Properties predicted by machine learning (not first-principles results):

When the aluminum vanadium bromide AlVBr<sub>5</sub> (C2/c, no. 15) is calculated with ML-r2SCAN+U and HSE06, the high-frequency dielectric constant is 3.17.
We ran ML-r2SCAN+rVV10 on a neutral Br vacancy in Rb2K2SBr2 (I4/mmm) (Br-rich) and found that its defect formation enthalpy ΔH<sub>f</sub> is 4.34 eV.
We ran ML-HSE06 on weberite-type Ag<sub>2</sub>NiInF<sub>7</sub> and found that its high-frequency dielectric constant is 2.47.
When a rubidium vacancy in rubidium magnesium fluoride RbMgF<sub>3</sub> (P6<sub>3</sub>/mmc, no. 194) is calculated with ML-HSE06 (remark: further charges may be stable), the transition level ε(0/-1) measured from the VBM is 1.34 eV.
When a gold dopant on a calcium site in Ca<sub>2</sub>SiO<sub>4</sub> (I4/mmm, no. 139) is calculated with ML-r2SCAN with HSE06 band edges (remark: further charges may be stable), the transition level ε(0/-1) measured from the VBM is 2.36 eV.
We ran ML-r2SCAN on the (01-12) surface of Ni3WO6 (R-3) and found that its ionization potential is 5.78 eV.
We ran ML-r2SCAN on Pt2GeB2 (I4/mmm) and found that its plasma energy is 5.51 eV.
When the (11-20) surface of CrRu3Ga2 (P-3m1) is calculated with an ML model of the study of adsorption in HSE06 (starting from r2SCAN's structures), the HSE06-calculated sulfur adsorption energy ΔE_S is -2.34 eV.
When PtS<sub>2</sub> monolayer/NiTe<sub>2</sub> is calculated with ML-r2SCAN+rVV10, the ideal work of separation (unrelaxed) is 0.30 J/m².
When the (001) surface of vanadium oxide V<sub>2</sub>O<sub>5</sub> (C2/c, no. 15) (from the bulk band edges) is calculated with ML-r2SCAN, the ionization potential is 8.24 eV.
We ran ML-r2SCAN on the cesium scandium bismuth oxide Cs<sub>5</sub>Sc<sub>3</sub>Bi<sub>2</sub>O<sub>10</sub> (P2/m, no. 10) and found that its estimated energy gap is 2.62 eV.
When an amorphous SiO<sub>2</sub>–HfO<sub>2</sub> dielectric stack incorporating an interlayer of ytterbium oxide is calculated with ML-r2SCAN (remark: a learned potential made the glass; this method failed a lab check; the HfO2 is largely crystalline), the shift in threshold voltage is -0.253 V.
We ran ML-r2SCAN with HSE06 band edges on a silicon dopant on a gallium site in copper gallium oxide CuGaO<sub>2</sub> (R-3m, no. 166) (remark: further charges may be stable) and found that its transition level ε(+1/0) measured from the VBM is 2.40 eV.
We ran ML-r2SCAN with HSE06 band edges on a sulfur interstitial in Bi<sub>2</sub>S<sub>2</sub>O<sub>5</sub>(SO<sub>3</sub>)<sub>2</sub> (I4/mmm, no. 139) (in the growth that favours it most) (remark: further charges may be stable) and found that its midgap formation energy is 2.99 eV.
When crystalline Al3Ta on amorphous HfO2 is calculated with ML-r2SCAN (remark: a learned potential made the glass), the work of separation W<sub>sep</sub> without relaxation is 2.14 J/m².
When a neutral nitrogen vacancy in copper titanium nitride CuTi<sub>8</sub>N<sub>7</sub> (P4<sub>3</sub>32, no. 212) (N-rich) is calculated with ML-r2SCAN, the defect formation enthalpy ΔH<sub>f</sub> is 3.03 eV.